Estimates, from a fitted model

ML-estimated thermal conductivity λ [W/(m K)]:
SiLa2CdS6 | 1.0
Ta0.06Nb1.94Se | 5.3
thulium phosphide (TmP) | 10
LiYb2NbO6 | 3.0
CrTe0.9S0.1 | 3.1
Er6Si3Pd2Br10 | 1.7
CaMg2P2 | 6.7
SrTe3Ga4S4 | 0.9
La3TaSe7 | 0.61
YOsSb | 9
TiPb6O8 | 1.1
KLaZr2O6 | 3.0
NaLaTi2S6 | 0.79
Er2B5F21 [P-1] | 2.7
Gd3Sc3Mn2Ge2O15 | 2.1
SrTe3 | 2.0